Pd2Al (space group Pnma); ML-r2SCAN+rVV10; shear modulus 56 GPa
PaBa<sub>2</sub>Na<sub>3</sub>S<sub>6</sub> (20-1) surface (space group C2/m), from the bulk band edges; ML-DFT-HSE06; ionization energy 5.06 eV
SnGeS<sub>2</sub> (space group R3m), B substituting for Ge, growth conditions giving the lowest defect formation energy; ML-r2SCAN+rVV10 with HSE06 band edges (remark: further charges may be stable); formation energy with Fermi level in mid gap 1.65 eV
In<sub>8</sub>AsP<sub>7</sub> (space group F-43m), temperature: 300; ML-r2SCAN+rVV10; mean lattice thermal conductivity with one isotope of each element at 300 K by the Boltzmann equation in r2SCAN 45 W/(m K)
La<sub>0.5</sub>Bi<sub>0.5</sub>InO<sub>3</sub>/NaSbO<sub>3</sub> heterostructure on a (001) K<sub>0.5</sub>Na<sub>0.5</sub>NbO<sub>3</sub> substrate; an ML model of a dielectric-dependent hybrid+SOC (remark: this method failed a lab check); electron barrier from the first layer into the second -2.43 eV
Au(111) on a SrO-terminated SrTiO<sub>3</sub>(001) substrate; ML-r2SCAN+rVV10 (remark: this method failed a lab check); work of separation 0.77 J/m²
amorphous Hf–La–Ge–O (19.4 at.% Hf, 7.6 at.% La, 7.6 at.% Ge and 65.4 at.% O); ML-DFT-r2SCAN (remark: a learned potential made the glass); static dielectric constant 17.5
Ga<sub>2</sub>Mg<sub>3</sub>Cl<sub>8</sub> (space group C2/m); ML-DFT-HSE06; estimated band gap 4.83 eV
Ag<sub>3</sub>ScSr<sub>3</sub>Sb<sub>4</sub> (001) surface (space group P1), from the bulk band edges; ML-r2SCAN+rVV10; ionization energy 3.27 eV
In0.875Ga0.125As/In0.75Al0.25As on GaSb(001); ML-HSE06+SOC (remark: this method failed a lab check); electron barrier from the first layer into the second 0.33 eV
P-3m1 Ta2C(0001) on Fm-3m Tl2PtCl6(100), fit 3; ML-r2SCAN+rVV10 with HSE06 band edges (remark: this method failed a lab check); electron barrier 0.74 eV
amorphous SbTeSe (atomic ratio Sb:Te:Se = 30:31:39); ML-r2SCAN+rVV10 (remark: a learned potential made the glass); formation energy -0.07 eV/atom
AlInSb2 (space group F-43m), (100) surface, from the bulk band edges; ML-r2SCAN+rVV10; ionization energy 4.72 eV
hexagonal ZnO(10-10) on cubic BP(100); ML-r2SCAN+rVV10 (remark: this method failed a lab check); work of separation 2.58 J/m²
Cu3Au-type HfIr<sub>3</sub>(111) contact on hexagonal MoS<sub>2</sub>(0001); ML-r2SCAN+rVV10 with HSE06 band edges (remark: this method failed a lab check); electron barrier 0.53 eV
PbS<sub>2</sub> (lead(IV) sulfide) (space group P-3m1), antisite S on the Pb sublattice; ML-DD-RSH-CAM (remark: further charges may be stable); transition level above valence band (+1/0) 0.59 eV